# Approximate values from a learned model for possibly hypothetical materials (not calculations)

Within ML-HSE06 hybrid DFT, the (010) KDyCdTe3 surface [Cmcm, No. 63] (from the bulk band edges) (remark: 4f levels left out) is found to have an ionization potential of 3.60 eV.

the (10-1) Hf3ZrNiP6O24 surface [P21, No. 4] (from the bulk band edges) was studied in ML-HSE06 hybrid DFT, where its ionization potential equals 8.92 eV.